# A fitted model's guesses for real and hypothetical materials

With an ML model of a learned potential, we obtain for (SiO2)0.726(La2O3)0.274 glass a ρ_mass of 4.21 g cm⁻³.

Calculations on (Al2O3)0.266(SiO2)0.443(MgO)0.291 glass with an ML model of a learned potential yield a ρ_mass of 2.63 g cm⁻³.

Calculations on amorphous Se55Ta39La6 oxynitride with 22% N with an ML model of a learned potential yield a ρ_mass of 5.40 g cm⁻³.

Calculations on (Ta2O5)0.37(SiO2)0.63 glass with an ML model of a learned potential yield a ρ_mass of 4.68 g cm⁻³.

With an ML model of a learned potential, we obtain for Ga17As8Se75 glass a ρ_mass of 4.36 g cm⁻³.

With an ML model of a learned potential, we obtain for As34Te31S35 glass a ρ_mass of 4.21 g cm⁻³.

With an ML model of a learned potential, we obtain for Ta17As18S65 glass a ρ_mass of 3.78 g cm⁻³.

With an ML model of a learned potential, we obtain for amorphous Sc64Sb30Y6 oxide a ρ_mass of 4.26 g cm⁻³.

With an ML model of a learned potential, we obtain for (SiO2)0.71(Al2O3)0.194(La2O3)0.097 glass a ρ_mass of 3.04 g cm⁻³.

Calculations on Ga7Ge10Te83 glass with an ML model of a learned potential yield a ρ_mass of 5.49 g cm⁻³.

Calculations on (Y2O3)0.307(MgO)0.484(TiO2)0.105(GeO2)0.105 glass with an ML model of a learned potential yield a ρ_mass of 4.34 g cm⁻³.

With an ML model of a learned potential, we obtain for Ge14Sb8S78 glass a ρ_mass of 2.59 g cm⁻³.

With an ML model of a learned potential, we obtain for amorphous La67As26Sc7 oxide a ρ_mass of 5.49 g cm⁻³.

With an ML model of a learned potential, we obtain for Si9Se91 glass a ρ_mass of 3.81 g cm⁻³.

With an ML model of a learned potential, we obtain for (SiO2)0.895(Sc2O3)0.105 glass a ρ_mass of 2.38 g cm⁻³.

With an ML model of a learned potential, we obtain for Ge32Sb11Se57 glass a ρ_mass of 4.66 g cm⁻³.

Calculations on (TeO2)0.68(TiO2)0.22(SrO)0.1 glass with an ML model of a learned potential yield a ρ_mass of 4.64 g cm⁻³.

Calculations on (SiO2)0.835(SrO)0.093(Al2O3)0.031(TiO2)0.041 glass with an ML model of a learned potential yield a ρ_mass of 2.41 g cm⁻³.

With an ML model of a learned potential, we obtain for amorphous S69La31 oxynitride with 23% N a ρ_mass of 4.15 g cm⁻³.

With an ML model of a learned potential, we obtain for As20Sb42Te28Se10 glass a ρ_mass of 5.78 g cm⁻³.

Calculations on Ge18Te82 glass with an ML model of a learned potential yield a ρ_mass of 5.43 g cm⁻³.

Calculations on amorphous La51Si40Y9 oxynitride with 21% N with an ML model of a learned potential yield a ρ_mass of 5.04 g cm⁻³.

Calculations on (La2O3)0.527(SiO2)0.412(SrO)0.061 glass with an ML model of a learned potential yield a ρ_mass of 5.34 g cm⁻³.

Calculations on Al0.54Si0.46O0.995N0.49 glass with an ML model of a learned potential yield a ρ_mass of 2.81 g cm⁻³.

With an ML model of a learned potential, we obtain for Ge13As18Se17S52 glass a ρ_mass of 2.98 g cm⁻³.

With an ML model of a learned potential, we obtain for Ga7Si4Se35S54 glass a ρ_mass of 2.90 g cm⁻³.

With an ML model of a learned potential, we obtain for Si0.43Al0.4Sr0.17O1.289N0.227 glass a ρ_mass of 3.02 g cm⁻³.

With an ML model of a learned potential, we obtain for amorphous Si25Te75 a ρ_mass of 4.58 g cm⁻³.

Calculations on amorphous Sc57Cu43 oxide with an ML model of a learned potential yield a ρ_mass of 4.00 g cm⁻³.

Calculations on amorphous Ge35Se38Te27 with an ML model of a learned potential yield a ρ_mass of 4.65 g cm⁻³.

Calculations on amorphous Ta67As33 oxynitride with 24% N with an ML model of a learned potential yield a ρ_mass of 6.08 g cm⁻³.

With an ML model of a learned potential, we obtain for Ga5Si19Te76 glass a ρ_mass of 4.80 g cm⁻³.